Surrogate-model predictions

ML-predicted r²SCAN+rVV10 gives Mo₃Ge(100)/RbCaF₃(100) (remark: this method failed a lab check: work of separation) a work of separation of 0.9 J/m².
ML-predicted r²SCAN+rVV10 predicts that TiRu(100)/Nb₃Si₂(111) has a work of separation of 4.6 J/m².
ML-predicted r²SCAN+rVV10 predicts that I-42d MgSiAs2(110) on I-42d MgGeAs2(110) has a work of separation of 1.5 J/m².
ML-predicted r²SCAN+rVV10 predicts that PdSe₂(001)/AgGaS₂(101) has a work of separation of 0.4 J/m².
ML-predicted r²SCAN+rVV10 predicts that Pm-3m VRh3(111) on Fm-3m Pt(100) has a work of separation of 4.8 J/m².
ML-predicted r²SCAN+rVV10 gives CoAl(110)/Pt₃Si(101̄) a work of separation of 3.7 J/m².
ML-predicted r²SCAN+rVV10 gives BaMg₂Bi₂(0001)/Ag₂BaSnS₄(100) a work of separation of 0.5 J/m².
ML-predicted r²SCAN+rVV10 predicts that ZnSnF₆(112̄0)/Sr₄As₂O(101) has a work of separation of 1.5 J/m².
ML-predicted r²SCAN+rVV10 gives Ba₃GeO(010)/MgTe(112̄0) a work of separation of 0.9 J/m².
ML-predicted r²SCAN+rVV10 predicts that VB(010)/W₅Si₃(100) has a work of separation of 3.6 J/m².
ML-predicted r²SCAN+rVV10 predicts that P63/mcm Hf5Al3N(10-10) on Pm-3m PrHg(100) has a work of separation of 2.5 J/m².
ML-predicted r²SCAN+rVV10 gives TaSi₂(0001)/HfTe₃(001) a work of separation of 1.4 J/m².
ML-predicted r²SCAN+rVV10 gives ZnGa₂O₄(111)/RbDyO₂(0001) a work of separation of 1.4 J/m².
ML-predicted r²SCAN+rVV10 gives Cmcm NiB(111) on P63/mmc ZrNi3(10-10) a work of separation of 4.2 J/m².
ML-predicted r²SCAN+rVV10 predicts that ZrTe₅(010)/KErS₂(0001) (remark: this method failed a lab check: work of separation) has a work of separation of 0.3 J/m².
ML-predicted r²SCAN+rVV10 predicts that Ti₅Si₄(100)/Nd₂O₂S(0001) (remark: this method failed a lab check: work of separation) has a work of separation of 1.8 J/m².
ML-predicted r²SCAN+rVV10 gives ThN(111)/AlF₃(0001) (remark: this method failed a lab check: work of separation) a work of separation of 1.9 J/m².
ML-predicted r²SCAN+rVV10 predicts that Fd-3m LaNi2(100) on Ibam Ti6Ge5(010) has a work of separation of 2.8 J/m².
ML-predicted r²SCAN+rVV10 predicts that HoS(100)/GeSb₂Te₄(0001) (remark: this method failed a lab check: work of separation) has a work of separation of 0.7 J/m².
ML-predicted r²SCAN+rVV10 predicts that Sb(0001)/PtSi(111) (MnP type) (remark: this method has passed no lab check, and failed one on pairs that react) has a work of separation of 1 J/m².
ML-predicted r²SCAN+rVV10 predicts that I41md NbP(001) on Cmcm CaAg(010) has a work of separation of 2 J/m².
ML-predicted r²SCAN+rVV10 gives Ir(001)/TiC(001) (rock salt type) (remark: this method has passed no lab check, and failed one on pairs that react) a work of separation of 4 J/m².
ML-predicted r²SCAN+rVV10 predicts that Fm-3m Pt(110) on Pnma TiB(001) has a work of separation of 5.7 J/m².
ML-predicted r²SCAN+rVV10 gives I41/amd WB(112) on P-4m2 InGaP2(100) [zincblende (110)] (remark: this method failed a lab check: work of separation) a work of separation of 1.7 J/m².
ML-predicted r²SCAN+rVV10 predicts that ScPt₃(100)/TbMg(100) has a work of separation of 4.6 J/m².
ML-predicted r²SCAN+rVV10 gives TiRu(110)/HfC(100) a work of separation of 3.3 J/m².
ML-predicted r²SCAN+rVV10 predicts that Fddd TiSi2(010) on Pm-3m SmRh(111) has a work of separation of 3.7 J/m².
ML-predicted r²SCAN+rVV10 predicts that Be(0001)/CaSnF₆(011̄2) (remark: this method failed a lab check: work of separation) has a work of separation of 0.6 J/m².
ML-predicted r²SCAN+rVV10 predicts that TaAs(103)/LuPd(100) has a work of separation of 3.1 J/m².
ML-predicted r²SCAN+rVV10 gives Al(111)/RbTbS₂(101̄4) (remark: this method failed a lab check: work of separation) a work of separation of 0.6 J/m².
ML-predicted r²SCAN+rVV10 gives KH(100)/CaCd₂Sb₂(0001) a work of separation of 0.7 J/m².
ML-predicted r²SCAN+rVV10 predicts that LaZn(110)/OsSi(110) (remark: this method failed a lab check: work of separation) has a work of separation of 3.3 J/m².